Approximate values from a learned model (not simulated directly)

ML-r2SCAN with HSE06's shift predicts that amorphous Hf56Mg22Al22 oxide (remark: a learned potential made the glass; this method failed a lab check) has an estimated Tauc gap of 5.65 eV.
ML-r2SCAN+rVV10 with HSE06 band edges predicts that Cr(110)/rutile-type SnO2(101) has an electron barrier of -0.37 eV.
ML-r2SCAN gives the (101) surface of orthorhombic selenium dioxide (space group P2_12_12_1, no. 19) an ionization energy of 7.50 eV.
ML-r2SCAN+U predicts that hexagonal cesium nickel bromide (space group P6_3/mmc, no. 194) (at T = 300 K) has an isotopically pure lattice thermal conductivity of 1.08 W/(m K).
ML-r2SCAN with HSE06 band edges gives the point defect Li_Mg in dolomite-type MgSn(BO3)2 (remark: further charges may be stable) a transition level above valence band (0/-1) of 1.46 eV.
ML-r2SCAN gives the (010) surface of orthorhombic HfZrB4 (space group Pmmm, no. 47) a surface energy of 3.51 J/m².
ML-r2SCAN with hybrid band edges gives InGaAs2 covered by a-Zr0.9Al0.1O1.95 (remark: a learned potential made the glass; this method failed a lab check) an electron barrier of 2.41 eV.
ML-r2SCAN+D3 gives amorphous Ge10Si17Te73 (remark: a learned potential made the glass) a formation energy of 0.05 eV/atom.
an ML model of the study of a defect (r2SCAN, against HSE06's band edges) predicts that the point defect H_i in trigonal SiBCP (space group P3m1, no. 156) (remark: further charges may be stable) has a defect's formation energy in mid-gap, under the growth that favours it of 2.62 eV.
ML-r2SCAN+rVV10 predicts that the (101) surface of Sr3Bi5 (space group Fdd2) has a work function of 3.59 eV.
ML-r2SCAN and r2SCAN+rVV10 gives trigonal VGeTe3 (space group P-31m, no. 162) an electronic permittivity of 14.6.
ML-r2SCAN predicts that monoclinic Y3Bi8ScTa4O28 (space group P2/m, no. 10) has an electron effective mass of 0.61 electron masses.
ML-HSE06+SOC gives AlSb/MgSe, pseudomorphic on GaAs(001) (remark: this method failed a lab check) a hole barrier from the first layer into the second of 2.54 eV.
ML-r2SCAN+rVV10 predicts that a ZrMo2(111)/Ti9Se2(010) stack (remark: this method failed a lab check) has a work of separation of 3.72 J/m².
ML-DD-RSH-CAM gives the point defect Vac_O in monoclinic Ca3Al14O24 (space group Cm, no. 8) (remark: further charges may be stable) a transition level above valence band (+1/0) of 5.33 eV.
ML-r2SCAN predicts that Ba4Pt3Cr (space group Pmm2) has a plasma frequency of 2.16 eV.
ML-r2SCAN gives cubic In3TaTe4 (space group I-43m, no. 217) an electronic permittivity by r2SCAN of 11.1.
ML-r2SCAN predicts that a dilute Si solute in Rh (space group Im-3m) has a heat of solution from its element of -1.67 eV.
ML-r2SCAN with hybrid band edges predicts that GaSb covered by a-La0.9B0.1O1.5 (remark: a learned potential made the glass; this method failed a lab check) has an electron barrier of 2.41 eV.
ML-r2SCAN+rVV10 with HSE06 band edges predicts that CaWO4(001) grown on SnWO4(010) has a valence offset (film less substrate) of -3.05 eV.
ML-DD-r2SCANH with spin-orbit coupling predicts that orthorhombic PbSn2PoTe2 (space group Pnma, no. 62) has an estimated band gap of 0.42 eV.
ML-r2SCAN gives orthorhombic Sr(SO4)(TeO3) (space group Fddd, no. 70) a formation energy of -1.76 eV per atom.
ML-HSE06 gives Si on Sb's site in Ga2AlSb3 (space group I-4m2) (remark: further charges may be stable) a transition level above valence band (0/-1) of 0.00 eV.
ML-r2SCAN gives the (001) surface of BaTiN2 (space group P4/nmm) an ionization energy of 1.82 eV.
ML-r2SCAN predicts that orthorhombic W2Ta5Ge2 (space group Cmcm, no. 63) has a bulk modulus of 224 GPa.
ML-r2SCAN+U gives triclinic K2ZrInMo2O10 (space group P-1, no. 2) (at T = 300 K) an isotopically pure lattice thermal conductivity of 1.41 W/(m K).
ML-r2SCAN+rVV10 with HSE06 band edges gives Cu(001)/In2O3(11−20) (corundum type) an electron barrier of -0.44 eV.
ML-r2SCAN+rVV10 gives triclinic Sr4Tc2BiI11 (space group P1, no. 1) a formation energy of -1.24 eV per atom.
ML-HSE06 gives the point defect H_i in roterbärite (BiCuPdSe3) (remark: further charges may be stable) a transition level above valence band (+1/0) of 0.92 eV.
ML-r2SCAN and HSE06 predicts that tetragonal SrAl2ThO6 (space group P4/mmm, no. 123) has an electronic permittivity of 3.91.
ML-r2SCAN with HSE06 band edges predicts that Tb on Cu's site in CuSi2P3 (space group Cc) (remark: further charges may be stable; 4f levels left out) has a transition level above valence band (+1/0) of 0.86 eV.
ML-r2SCAN with HSE06 band edges gives the point defect Vac_Tc in monoclinic Sm2Tc2MoO10 (space group Pm, no. 6) (remark: further charges may be stable; 4f levels left out) a transition level above valence band (0/-1) of 1.07 eV.